Output of a DFT surrogate for known or invented materials (not calculations)

Formula	Symmetry	System	Theory	Result
orthorhombic AgPd2Sb	Cmcm, orthorhombic	-	ML-r²SCAN	sunlight absorbed by an opaque piece 37.8 %
cubic Ni5Co2Sc4As3	Pm-3n, cubic	-	ML-r²SCAN+rVV10	magnetisation 0.110 T
triclinic NpO2Br2	P-1, triclinic	-	ML-r²SCAN+rVV10	largest atomic moment 0.81 μB
tetragonal SrMoSn2O8	I-4m2, tetragonal	300 K	ML-r²SCAN	median speed (heat carriers) 2.96 km/s